Machine-learning estimates, not calculations

- tetragonal FePt(001)/cubic Na(110) junction: ML-estimated r2SCAN+rVV10 work of separation (WoS) 1.8 J/m²